Machine-learning estimates for known or invented materials (not first-principles results).

TiN(001) on B-ended VB2(0001) (aluminium diboride structure) by ML-r2SCAN+rVV10 (remark: this method failed a lab check) -> work of separation 2.4 J/m^2
Sb(0001) on top of rock salt-structured VN(110) by ML-r2SCAN+rVV10 (remark: this method failed a lab check) -> work of separation 1.2 J/m^2
Sn(100) on top of orthorhombic perovskite-structured NaTaO3(001) by ML-r2SCAN+rVV10 (remark: this method failed a lab check) -> work of separation 0.5 J/m^2
AgMg(110) on MoN(0001) (δ-MoN structure) by ML-r2SCAN+rVV10 (remark: this method failed a lab check) -> work of separation 2.4 J/m^2